Li3Ni2F7 in I4/mmm
functional: ML-r2SCAN+U shifted to the HSE06 gap
n(0): 1.477

BaSrCdAs2 in Cmc2_1, No. 36
functional: ML-r2SCAN+rVV10 shifted to the HSE06 gap
n(0): 3.02

KAsH in C2/m, No. 12
functional: ML-r2SCAN+rVV10 shifted to the HSE06 gap
n(0): 2.17

Sr26Zn12HfO40 in Cm, No. 8
functional: ML-r2SCAN shifted to the HSE06 gap
n(0): 1.85

K3U2Ge2O11 in P2_1/c, No. 14
functional: ML-r2SCAN+U shifted to the HSE06 gap
n(0): 1.78

AgCu2F6 in P2_1/m, No. 11
functional: ML-r2SCAN+U shifted to the HSE06 gap
n(0): 1.85

NiSn(BiO3)2 in R-3, No. 148
functional: ML-r2SCAN+U shifted to the HSE06 gap
n(0): 2.34

Li2SrBaSb2 in P-3m1
functional: ML-r2SCAN+rVV10 shifted to the HSE06 gap
n(0): 2.97

BaSnF6 (barium hexafluorostannate) in R-3, No. 148
functional: ML-r2SCAN shifted to the HSE06 gap
n(0): 1.509

Rb2LiRh3F12 in P-1, No. 2
functional: ML-r2SCAN shifted to the HSE06 gap
n(0): 1.70

C14H13N2O6V in Cmc2_1, No. 36
functional: ML-r2SCAN+rVV10 shifted to the HSE06 gap
n(0): 1.80

SrPt2Br6 in C2/m, No. 12
functional: ML-r2SCAN+rVV10 shifted to the HSE06 gap
n(0): 2.08